Surrogate-model predictions

Q: What does ML-estimated r2SCAN+rVV10 give for an orthorhombic TiB (001)/cubic V3Si (100) stack?
A: The work of separation (WoS) is 5.01 J/m².